compound, space group, functional, "ε″ (interband, 0.5 eV)"
FeAu5Ag2, I4/mmm, ML-r2SCAN meta-GGA, 102
Mg4 Pt3, I-43d, ML-r2SCAN meta-GGA, 80
B2 Ca3 In4 Pd8, Immm, ML-r2SCAN meta-GGA, 89
Cu1 In4 Ir2 Sr1 Zn9, P-6m2, ML-r2SCAN meta-GGA, 107
ordered TbTe0.25S0.75, P63/mmc, ML-r2SCAN meta-GGA, 70
Zr4CN3, R-3m, ML-r2SCAN meta-GGA, 44.4
Ba5 C2 Pd1 Si2 Ta2, R-3m, ML-r2SCAN meta-GGA, 20.5
Mn8Ga3Mo4, Pnma, ML-r2SCAN meta-GGA, 71
As3 Au1 Cu2, P63/mmc, ML-r2SCAN meta-GGA, 69
Al1 Pd2 Pr1, Pnma, ML-r2SCAN meta-GGA, 66
SrAgTiN4, Pbcm, ML-r2SCAN meta-GGA, 14.1
In1 P2 Sc6, Cm, ML-r2SCAN meta-GGA, 40.2
Ti2Ga3Si2, C2/m, ML-r2SCAN meta-GGA, 50
Fe1 Ga2 Ir9, P4/mmm, ML-r2SCAN meta-GGA, 109
La2 Pd4 Ti1 Zn3, P-4m2, ML-r2SCAN meta-GGA, 91
ordered Zr5In1.2Ga1.8Se0.4S0.6, Pm, ML-r2SCAN meta-GGA, 51
Sc2Zn3Au2Ga, P4mm, ML-r2SCAN meta-GGA, 58
B2 Ca4 Cu1 Ir2 Zn1, I-42m, ML-r2SCAN meta-GGA, 48
Ba1 In3 Sn1, Cmcm, ML-r2SCAN meta-GGA, 39.2
B1 Cu6 Zn2, P-1, ML-r2SCAN meta-GGA, 91
Ba6Zn2Pd5Rh5, P3m1, ML-r2SCAN meta-GGA, 39.5
As2 Ni8 Si1, C2/m, ML-r2SCAN meta-GGA, 70
Bi3 Ga1 Se4 Y8, R-3m, ML-r2SCAN meta-GGA, 14.1
Y2Ag4TiAl3, P-4m2, ML-r2SCAN meta-GGA, 76
Nb2 Pd3, P4/mmm, ML-r2SCAN meta-GGA, 90
As5 Ni1 Sc5 V6, P3m1, ML-r2SCAN meta-GGA, 42.6
Ag2 Ca4 Pt1, R-3m, ML-r2SCAN meta-GGA, 66
B4 Mo1 Ti3, Pm, ML-r2SCAN meta-GGA, 35.4
Ga1 Ni3 Sn2, P-3m1, ML-r2SCAN meta-GGA, 37.3
Cl5 Ga2 Sn5, C2/m, ML-r2SCAN meta-GGA, 8.0
Ga2 Pd1 Sr2, C2/m, ML-r2SCAN meta-GGA, 66
Ca3 Cu8 Si6 Ti3, I4/mmm, ML-r2SCAN meta-GGA, 40.3